ML-r²SCAN, quasi-harmonic to first order predicts that Ti2V3Fe [R-3m] has a mean linear thermal expansion coefficient at 300 K from r2SCAN of 6.5 10⁻⁶/K.

an ML model of a dielectric-dependent hybrid+SOC gives Ca0.5Pb0.5ZrO3/LaScO3 on LaScO3(001) (remark: this method failed a lab check) a valence band step from LaScO3 to Ca0.5Pb0.5ZrO3 of 1.05 eV.

ML-r²SCAN+rVV10 with HSE06 band edges predicts that Fm-3m CaS(100) on Fm-3m Tl2PtCl6(100) has a valence band step from Tl2PtCl6 to CaS of 1.46 eV.

ML-r²SCAN+rVV10 gives Cs2CuCdCl6 [I4/mmm] an average electron effective mass of 4.3 m0.

ML-RPBE predicts that the (010) surface of Nb2O5 [Pmmn] has an energy of hydrogen adsorption with the revised Perdew–Burke–Ernzerhof (RPBE) functional of 0.49 eV.

ML-DFT (r2SCAN) gives amorphous silicon aluminum tantalum oxide (Si0.76Al0.17Ta0.07O1.95) (remark: a learned potential made the glass) an estimated bandgap energy with band tails included of 4.20 eV.

an ML model of the study of a defect (r²SCAN, against HSE06's band edges) gives an interstitial H atom in orthorhombic AgInS2 (remark: further charges may be stable) an energy of formation of the defect with the Fermi energy at the gap centre, in the growth limit that favours it of 0.97 eV.

ML-r²SCAN and r²SCAN+rVV10 predicts that PdGeS3 [P-1] has a static relative permittivity of 8.6.